Mg3Zr2ScIr12 [P6_3mc, No. 186], (11-22) surface
functional: an ML model of the study of adsorption in HSE06+D4 (starting from r²SCAN's structures)
energy of adsorption of hydrogen from D4-corrected HSE06: -1.06 eV